These calculated values have been blurred a little, so none is exact

approximate DFT-HSE06 run on HfO2 [Pca21], F on O's site next to Mg on Hf's site (remark: the host may rearrange around F_O–Mg_Hf(+2); a lower state of F_O–Mg_Hf(+2) may be missing; the host may rearrange around F_O–Mg_Hf(+1)) finished: (2+/+) double donor level above the valence band = 0.73 eV